Surrogate-model predictions

According to ML-r2SCAN+rVV10, B-terminated aluminium diboride-type AlB2(0001) covered by Cu(001) (remark: this method has passed no lab check, and failed one on pairs that react) has a work of separation of 3.28 J/m².
According to ML-r2SCAN+rVV10, cubic Co(100) grown on cubic FeNi3(111) has a work of separation of 4.61 J/m².
At the ML-r2SCAN+rVV10 level, hexagonal Pr(0001) grown on cubic Tl2PtCl6(110) (remark: this method failed a lab check: work of separation) shows a work of separation of 2.58 J/m².
According to ML-r2SCAN+rVV10, hexagonal BN(0001) grown on hexagonal BaAgSb(0001) has a work of separation of 0.32 J/m².
According to ML-r2SCAN+rVV10, monoclinic InTaO4(010) grown on monoclinic Lu2WO6(101) has a work of separation of 2.31 J/m².
According to ML-r2SCAN+rVV10, cubic ZnS(110) grown on tetragonal ZnGeP2(110) has a work of separation of 1.55 J/m².
According to ML-r2SCAN+rVV10, cubic ScAl3(111) grown on rhombohedral CaPdF6(11-20) (remark: this method failed a lab check: work of separation) has a work of separation of 3.96 J/m².
According to ML-r2SCAN+rVV10, orthorhombic CuSe2(001) grown on orthorhombic ZnSiN2(120) (remark: this method failed a lab check: work of separation) has a work of separation of 1.18 J/m².